Machine-learning estimates, not calculations

monoclinic hafnium oxide (P2_1/c), N_O–Sc_Hf complex by ML-predicted HSE06 => pair binding energy for Fermi level in the middle of the gap (energy cost of separating the pair) -0.4 eV
zinc oxide (ZnO), Lu_Zn–H_i complex by ML-HSE06 => pair binding energy for (Lu_Zn-H_i)^{0} formed from Lu_Zn^{1+} + H_i^{1+} + 2 e⁻ (energy cost of separating the pair) -0.27 eV
2H-molybdenum disulfide, Be_Mo–Zn_Mo complex by ML-estimated HSE06 => pair binding energy for (Be_Mo-Zn_Mo)^{0} formed from Be_Mo^{0} + Zn_Mo^{0} (energy cost of separating the pair) 1.09 eV
β-gallium oxide, Li_Ga–Be_i complex by ML-predicted HSE06 => pair binding energy for Fermi level at the host's own trapped hole's level (energy cost of separating the pair) 0.33 eV
magnesium oxide (MgO), La_Mg–N_O complex by ML-estimated HSE06 => pair binding energy for (La_Mg-N_O)^{4+} formed from La_Mg^{1+} + N_O^{3+} (energy cost of separating the pair) -0.84 eV
indium phosphide (InP), S_P–O_i complex by estimated HSE06 => pair binding energy for neutral defects (energy cost of separating the pair) 0.14 eV
gallium nitride (GaN), Co_i–N_i complex by ML-HSE06 => pair binding energy for neutral defects (energy cost of separating the pair) 2.16 eV
m-zirconia, Ca_Zr–Fe_Zr complex by surrogate HSE06 => pair binding energy for (Ca_Zr-Fe_Zr)^{3-} formed from Ca_Zr^{2-} + Fe_Zr^{1-} (energy cost of separating the pair) -0.2 eV
rutile tin dioxide (P4_2/mnm), P_Sn–Co_i complex by surrogate HSE06 => pair binding energy for (P_Sn-Co_i)^{2+} formed from P_Sn^{1+} + Co_i^{1+} (energy cost of separating the pair) 0.14 eV
theta-alumina (C2/m), V_Al–Be_i complex by surrogate HSE06 => pair binding energy for neutral defects (energy cost of separating the pair) 11.18 eV
bixbyite indium oxide (Ia-3), Be_In–C_O complex by surrogate HSE06 => pair binding energy for Fermi level at the conduction band minimum (energy cost of separating the pair) 2.32 eV
diamond cubic Si (Fd-3m), Pt on Si's site next to interstitial Cr by ML-predicted HSE06 => pair binding energy for (Pt_Si-Cr_i)^{1+} formed from Pt_Si^{0} + Cr_i^{1+} (energy cost of separating the pair) 0.85 eV
gallium arsenide (GaAs), F_As–N_As complex by ML-HSE06 => pair binding energy for (F_As-N_As)^{2-} formed from F_As^{2-} + N_As^{0} (energy cost of separating the pair) 0.46 eV
carbon (C) (Fd-3m), N_C–Si_C complex by surrogate HSE06 => pair binding energy for (N_C-Si_C)^{0} formed from N_C^{0} + Si_C^{0} (energy cost of separating the pair) 1 eV
2H-tungsten diselenide, C_W–K_i complex by ML-predicted HSE06 => pair binding energy for (C_W-K_i)^{1-} formed from C_W^{2-} + K_i^{1+} (energy cost of separating the pair) 1.22 eV
hafnon (hafnium silicate), Ta_Hf–Fe_i complex by surrogate HSE06 => pair binding energy for Fermi level in the middle of the gap (energy cost of separating the pair) -0.07 eV
ordered Hf0.5Zr0.5O2 (Pc), Ti_Zr–Na_i complex, an ordered alloy by ML-HSE06 => pair binding energy for Fermi level in the middle of the gap (energy cost of separating the pair) 0.32 eV
4H-silicon carbide (P6_3mc), Cl_C–O_C complex by surrogate HSE06 => pair binding energy for (Cl_C-O_C)^{0} formed from Cl_C^{0} + O_C^{0} (energy cost of separating the pair) 1.25 eV
wurtzite AlN (P63mc), Zn on Al's site next to interstitial vanadium (V, which isn't a vacancy) by ML-predicted HSE06 => pair binding energy for neutral defects (energy cost of separating the pair) 4.36 eV
quartz (silica) (P3_221), V_Si–Cr_i complex by surrogate HSE06 => pair binding energy for (V_Si-Cr_i)^{1+} formed from V_Si^{0} + Cr_i^{1+} (energy cost of separating the pair) 5 eV
zinc-blende Si0.5Ge0.5 (F-43m), Al_Ge–Li_i complex, an ordered alloy by ML-estimated HSE06 => pair binding energy for Fermi level in the middle of the gap (energy cost of separating the pair) 0.45 eV
A-lanthanum oxide, Te_O–Y_La complex by ML-estimated HSE06 => pair binding energy for (Te_O-Y_La)^{1-} formed from Te_O^{0} + Y_La^{1-} (energy cost of separating the pair) 0.58 eV
cubic Y2O3 (Ia-3), La on Y's site next to interstitial Li by ML-predicted HSE06 => pair binding energy for Fermi level in the middle of the gap (energy cost of separating the pair) 0.01 eV
IGZO (InGaZnO4) (P2/m), P_Ga–Si_In complex, an ordered alloy by ML-HSE06 => pair binding energy for (P_Ga-Si_In)^{3+} formed from P_Ga^{2+} + Si_In^{1+} (energy cost of separating the pair) -0.22 eV
rutile (titanium dioxide), As_Ti–Be_i complex by ML-HSE06 => pair binding energy for (As_Ti-Be_i)^{3+} formed from As_Ti^{1+} + Be_i^{2+} (energy cost of separating the pair) 0.18 eV
rutile germanium dioxide (P4_2/mnm), In_Ge–H_i complex by surrogate HSE06 => pair binding energy for (In_Ge-H_i)^{1+} formed from In_Ge^{0} + H_i^{1+} (energy cost of separating the pair) 0.29 eV
disilicon dinitride oxide (Si2N2O) (Cmc2_1), Hf_Si–Mg_Si complex by surrogate HSE06 => pair binding energy for (Hf_Si-Mg_Si)^{2-} formed from Hf_Si^{0} + Mg_Si^{2-} (energy cost of separating the pair) 0.17 eV